# Properties predicted by machine learning for materials that may not exist

ML-r²SCAN+rVV10 with HSE06 band edges predicts that substitutional Co on the Mg site in monoclinic ordered Mg0.5Zn0.5O (space group Cm) (remark: further charges may be stable) has a (0/-1) acceptor level below the conduction band of 0.0 eV.
ML-r²SCAN+rVV10 with HSE06 band edges predicts that an orthorhombic CaTiO3(100)/cubic ScNiSb(110) stack has a conduction band lineup (CaTiO3 measured from ScNiSb) of -0.3 eV.
ML-r2SCAN meta-GGA predicts that tetragonal BaCuSb2Ge (space group I4mm) has a hydrostatic bulk modulus of 53 GPa.
ML-r2SCAN meta-GGA predicts that hexagonal Ca6Sn2Ge (space group P-62m) (calculated at 300 K) has a four-phonon percentage of the total scattering rate of heat-carrying phonons of 10.
ML-HSE06 hybrid DFT predicts that tetragonal Sr3Ca2Re2Tc3H27F18 (space group P-4m2) has a predicted spin-orbit-corrected direct band-gap energy of 3.9 eV.
ML-r²SCAN+U predicts that NiTiF6 (space group R-3) has a highest zone-center longitudinal optical phonon frequency of 721 cm⁻¹.
ML-r²SCAN+rVV10 shifted to the HSE06 gap gives KPbCl4 (space group C2/c) an ideal solar cell efficiency η (thickness L = 0.5 μm, direct absorption) of 10 %.
ML-HSE06 with spin–orbit coupling gives AlAs/GaAs0.25P0.75 on AlP0.5625Sb0.4375(001) a predicted Eg(AlAs) of 1.9 eV.
ML-r2SCAN meta-GGA predicts that rhombohedral Sr3GeO5 (space group R3m) has an electron polaron binding energy of 134 meV.
ML-r2SCAN meta-GGA gives tetragonal Sr4Nd2Cd2Fe15Ni (space group P-4m2) an elastic constant C12 of 44 GPa.
ML-HSE06 with spin–orbit coupling predicts that ZnTe0.3125Se0.6875/Mg0.875Cd0.125S (substrate: GaAs(001)) has a predicted Eg(Cd0.125Mg0.875S) of 4.1 eV.
ML-r²SCAN+rVV10 with HSE06 band edges predicts that a B interstitial in monoclinic K3BP2 (space group C2/c) (under the most favorable growth conditions for the defect) (remark: further charges may be stable) has a formation energy at the VBM for charge state -1 of 4.6 eV.
ML-r2SCAN meta-GGA predicts that orthorhombic SrMgRhAl2 (space group Imm2) has an Im ε_inter at ħω = 3 eV of 9.
ML-r2SCAN meta-GGA gives rhombohedral BaAl2Fe2O7 (space group R32) a max. longitudinal piezo coefficient e of 0.4 C/m2.
ML-r2SCAN meta-GGA predicts that orthorhombic SrTi2NiCu2Al3 (space group Amm2) has a lowest plasmon frequency of 14 eV.
ML-r2SCAN meta-GGA predicts that Hf2Sc3As5 (space group R3) has an Im ε_inter at ħω = 3 eV of 13.